Estimates for ideal, clean interfaces

ML-r²SCAN+rVV10 run on R-3m RbHoS2(0001) on I4/mmm Ba2ZnN2(110) finished: interfacial work of separation = 0.31 J/m²
ML-r²SCAN+rVV10 run on pyroxene-type BiGaO₃(001) on an orthorhombic TiP₂S₆(100) substrate finished: interfacial work of separation = 0.34 J/m²
ML-r²SCAN+rVV10 run on tetragonal cobalt distannide (100) on a tetragonal silver indium sulfide (110) substrate (remark: this method failed a lab check: work of separation) finished: interfacial work of separation = 0.75 J/m²
ML-r²SCAN+rVV10 run on P4/nmm LaSF(001) on Pm-3m BaSnO3(110) finished: interfacial work of separation = 1.07 J/m²